Properties predicted by machine learning for materials that may not exist.

formula & symmetry & theory & estimated band gap [eV] \\
\hline
cubic intermetallic NbMo$_2$Cr & F$\bar{4}$3m & ML-HSE06 & 0.00 \\